- Mg2In2Se5 (P-3m1), Ge on Se's site, in the growth that favours it most: ML-r2SCAN with HSE06 band edges (remark: further charges may be stable) formation energy for EF in the middle of the band gap 1.57 eV
- AgRe gate electrode on Al2O3: ML-r2SCAN meta-GGA (remark: a learned potential made the glass; this method failed a lab check) effective work function 4.04 eV